Machine-learning estimates, not calculations

surrogate HSE06 run on 4H-silicon carbide, complex formed by a Cr-on-Si substitution and a N-on-Si substitution (Cr_Si–N_Si) finished: binding energy (positive if they attract) (Cr_Si(-1) + N_Si(0) → Cr_Si–N_Si(-1)) = 0.8 eV
ML-predicted HSE06 run on InGaZnO4 (P2/m), Ba on Ga's site next to interstitial O, an ordered alloy (remark: shallow levels aren't counted) finished: transition level above valence band (-1/-3) = 2.96 eV
estimated HSE06 run on sphalerite zinc selenide, complex formed by a C-on-Se substitution and a C-on-Se substitution (C_Se–C_Se) finished: binding energy (positive if they attract) (between neutral defects) = 1.7 eV
ML-estimated HSE06 run on wurtzite gallium nitride, complex formed by a F-on-N substitution and a Ta-on-Ga substitution (F_N–Ta_Ga) finished: binding energy (positive if they attract) (F_N(0) + Ta_Ga(+2) → F_N–Ta_Ga(+2)) = 0.71 eV
estimated HSE06 run on zinc-blende aluminum arsenide, complex formed by a Hf-on-Al substitution and a Zr-on-Al substitution (Hf_Al–Zr_Al) finished: binding energy (positive if they attract) (Hf_Al(+1) + Zr_Al(+1) → Hf_Al–Zr_Al(+2)) = -0.22 eV
estimated HSE06 run on bixbyite indium oxide, complex formed by a Si-on-O substitution and H in an interstitial position (Si_O–H_i) finished: binding energy (positive if they attract) (Si_O(+2) + H_i(+1) → Si_O–H_i(+3)) = 0.07 eV
ML-predicted r2SCAN run on rutile tin dioxide (P42/mnm), W diffusing interstitially, net charge +4 finished: migration barrier = 1.52 eV
ML-HSE06 run on monoclinic zirconia (P21/c), O-vacancy-assisted migration of O-site As, singly negative finished: migration barrier = 3.03 eV
estimated HSE06 run on cubic diamond (carbon), complex formed by the vacancy and Fe in an interstitial position (V_C–Fe_i) finished: binding energy (positive if they attract) (between neutral defects) = 8.03 eV
ML-predicted HSE06 run on wurtzite zinc oxide, complex formed by a N-on-O substitution and a Zr-on-Zn substitution (N_O–Zr_Zn) (remark: shallow levels aren't counted) finished: transition level below conduction band (+2/+1) = 2.47 eV
ML-estimated HSE06 run on anatase (titanium dioxide), complex formed by a S-on-O substitution and Cl in an interstitial position (S_O–Cl_i) finished: binding energy (positive if they attract) (S_O(+7) + Cl_i(+1) → S_O–Cl_i(+8)) = -0.38 eV
surrogate HSE06 run on diamond cubic silicon, complex formed by Cl in an interstitial position and Cu in an interstitial position (Cl_i–Cu_i) finished: binding energy (positive if they attract) (Cl_i(0) + Cu_i(0) → Cl_i–Cu_i(0)) = 0.88 eV
ML-estimated HSE06 run on ordered Hf0.5Zr0.5O2 (Pc), complex formed by a Ti-on-Hf substitution and Cr in an interstitial position (Ti_Hf–Cr_i), an ordered alloy finished: binding energy (positive if they attract) (Fermi level at mid-gap) = 0.67 eV
ML-predicted HSE06 run on A-lanthanum oxide, complex formed by a Cl-on-O substitution and a Ge-on-La substitution (Cl_O–Ge_La) (remark: shallow levels aren't counted) finished: transition level above valence band (+2/0) = 3.36 eV
ML-predicted HSE06 run on monoclinic hafnium oxide (P21/c), complex formed by a Mg-on-Hf substitution and a Te-on-O substitution (Mg_Hf–Te_O) finished: binding energy (positive if they attract) (Mg_Hf(-2) + Te_O(0) → Mg_Hf–Te_O(-2)) = 1.14 eV
estimated HSE06 run on zinc-blende indium phosphide (F-43m), complex formed by an As-on-In substitution and a Cl-on-P substitution (As_In–Cl_P) finished: binding energy (positive if they attract) (As_In(0) + Cl_P(0) → As_In–Cl_P(0)) = 1.26 eV
ML-estimated r2SCAN run on zinc-blende cadmium telluride (F-43m), Cd-vacancy-assisted migration of Cd-site Be, doubly negative finished: migration barrier = 1.56 eV
ML-predicted HSE06 run on MgO (Fm-3m), Al on Mg's site next to interstitial Na finished: binding energy (positive if they attract) (Fermi level at the valence band's top) = -0.35 eV
ML-estimated HSE06 run on molybdenite (molybdenum disulfide) (P63/mmc), complex formed by an In-on-Mo substitution and a La-on-Mo substitution (In_Mo–La_Mo) (remark: shallow levels aren't counted) finished: transition level above valence band (-1/-2) = 0.96 eV
surrogate HSE06 run on alpha-quartz silica (P3221), complex formed by a B-on-Si substitution and an O antisite on the Si site (B_Si–O_Si) finished: binding energy (positive if they attract) (B_Si(-1) + O_Si(+1) → B_Si–O_Si(0)) = 2.1 eV
surrogate HSE06 run on zinc-blende gallium phosphide, complex formed by a C-on-Ga substitution and a La-on-Ga substitution (C_Ga–La_Ga) finished: binding energy (positive if they attract) (C_Ga(+1) + La_Ga(0) → C_Ga–La_Ga(+1)) = 0.63 eV
ML-HSE06 run on w-aluminum nitride, complex formed by a C-on-Al substitution and the N self-interstitial (C_Al–N_i) (remark: shallow levels aren't counted) finished: transition level above valence band (-2/-4) = 5.4 eV
estimated r2SCAN run on β-silicon nitride (P63/m), Sb diffusing interstitially, singly negative finished: migration barrier = 0.31 eV
ML-predicted HSE06 run on monoclinic gallium oxide, complex formed by a Cl-on-O substitution and F in an interstitial position (Cl_O–F_i) (remark: shallow levels aren't counted) finished: transition level above valence band (+1/0) = 0.78 eV